1. a-NbLaOx (Nb:La = 73:27): ML-r²SCAN+rVV10 (remark: a learned potential made the glass) ρ 5.0 g/cm3